Task: estimate the ML-r2SCAN result for Cd4AgIr15 (P4/mmm).
Answer: estimated band gap 0.00 eV

Q: What does ML-r2SCAN give for SnLu2Se5 (Imm2)?
A: The estimated band gap is 1.03 eV.

Task: estimate the ML-r2SCAN result for LuPuO4 (P4/mmm).
Answer: estimated band gap 0.15 eV

Q: What does ML-r²SCAN+rVV10 give for CsTcBr6 (C2/m)?
A: The estimated band gap is 0.00 eV.